Estimated by a model fitted to DFT

Fd-3m ScNi2(111) with a P6/mmm LaGa2(0001) overlayer
functional: ML-estimated r2SCAN+rVV10
work of separation: 3.4 J/m²